Estimates, from a fitted model

For each compound: ML-estimated volume per atom [Å^3]; ML-estimated formation energy [eV atom⁻¹]; ML-estimated melting point [K]; ML-estimated Young's modulus [GPa]
C4TeO2 16.6, -0.11, 601, 16.0
Fe3NiAs 12.5, -0.14, 1238, 128
NaPrSe2 27, -1.90, 1627, 58
NaCaFe3N4 12.7, -0.45, 1349, 120
K2Ti2BaMo6O24 15.4, -2.38, 1227, 65
Li6Be8Se11 17.6, -1.07, 1420, 74
TbPdSb 23, -1.22, 1759, 114
NiPH4ClO3 11.0, -1.18, 702, 47.8
LuB4S4N5 16.9, -0.76, 984, 45.5
Cs3Sb4AsPbO14 17.3, -1.74, 1279, 92
LiRb3Ag2TeS6 27, -0.79, 823, 27.7
BaNiSnSe4 27, -0.94, 1162, 44.9
KCs2SmCl6 35, -2.48, 1132, 22.8
La9Hg7OTe 28, -0.94, 1390, 62
Li3CeAs2 19.0, -1.10, 1470, 91
TaMgN 12.8, -0.96, 2100, 250
CaAg4Sb2 22, -0.29, 1076, 38.7
FeBP2H5NS9 17.1, -0.47, 684, 31.0
CuH6Si6O4Cl 14.8, -0.89, 623, 36.8
MgCd2As2 23, -0.38, 1190, 64
BaEuTiGaO6 12.6, -3.18, 1947, 204
Li2Pb3C3O9F2 12.7, -1.79, 1053, 66
GaH18Cl3O21 9.6, -0.81, 374, 25.2
LiZn2FeO4 11.1, -1.85, 1552, 122